Rough figures, taken from calculations and perturbed at random

1. monoclinic hafnium(IV) oxide, defect pair of a Ca-on-Hf substitution and a S-on-O substitution: approximate HSE06 hybrid DFT (remark: the host may rearrange around Ca_Hf–S_O(+6); Ca_Hf–S_O(+6) may not be converged; the host may rearrange around Ca_Hf(0); S_O(+8) may not be converged) Eb (Fermi level at the host's own trapped hole's level, positive if bound) 1.12 eV
2. A-type lanthanum sesquioxide, defect pair of a Sr-on-La substitution and an O vacancy defect: approximate HSE06 hybrid DFT E(+1/0) - E_VBM 3.52 eV
3. wurtzite gallium mononitride, defect pair of a Mg-on-Ga substitution and the F interstitial: approximate HSE06 hybrid DFT (remark: Mg_Ga–F_i can rearrange into a lower defect) E(−1/−2) - E_VBM 1.64 eV
4. diamond-cubic germanium in Fd3̄m, #227, interstitial W diffusion, neutral: approximate r2SCAN meta-GGA (remark: At the highest saddle the closed shell isn't the lowest electronic state; If the spin changes on the way, to 2 unpaired electrons, the barrier in r2SCAN in the smaller cell could be as low as 0.76 eV; If the spin changes on the way, to 4 unpaired electrons, the barrier in r2SCAN in the smaller cell could be as low as 0.84 eV) energy barrier for three-dimensional migration 1.12 eV
5. wurtzite aluminium nitride in P6₃mc, #186, defect pair of a Ga-on-Al substitution and a Hf-on-Al substitution: approximate HSE06 hybrid DFT E(+1/0) - E_VBM 4.87 eV
6. ZrO2 in P21/c, Ar migration by the interstitial mechanism, monoclinic, charge 0: approximate HSE06 hybrid DFT Em in the (1 0 0) plane 2.41 eV
7. sapphire (aluminum(III) oxide), defect pair of a Hf-on-Al substitution and a La-on-Al substitution: approximate HSE06 hybrid DFT (remark: Hf_Al–La_Al(+3) may not be converged) Eb (p-type limit, EF = Ev, positive if bound) -0.02 eV
8. bixbyite In2O3 in Ia-3, Sn on In's site next to Sn on In's site: approximate HSE06 hybrid DFT Eb (Sn(In)⁺¹ + Sn(In)⁺¹ ⇌ (Sn(In)–Sn(In))⁺², positive if bound) -0.48 eV
9. diamond cubic elemental silicon in Fd3̄m, #227, defect pair of substitutional B and substitutional Sn: approximate HSE06 hybrid DFT Eb (B(Si)⁻¹ + Sn(Si)⁰ ⇌ (B(Si)–Sn(Si))⁻¹, positive if bound) -0.04 eV
10. monoclinic gallium sesquioxide, defect pair of a Ge-on-Ga substitution and the O self-interstitial: approximate HSE06 hybrid DFT Eb (Ge(Ga)⁺¹ + Oᵢ⁰ ⇌ (Ge(Ga)–Oᵢ)⁺¹, positive if bound) -0.4 eV
11. α-calcium difluoride, defect pair of a La-on-Ca substitution and a La-on-Ca substitution: approximate HSE06 hybrid DFT (remark: the host may rearrange around La_Ca–La_Ca(-1); the host may rearrange around La_Ca(-1)) Eb (La(Ca)⁻¹ + La(Ca)⁰ ⇌ (La(Ca)–La(Ca))⁻¹, positive if bound) 1.25 eV
12. 4H-carborundum, Mg-on-Si substitution: approximate HSE06 hybrid DFT E(+1/0) - E_VBM 0.22 eV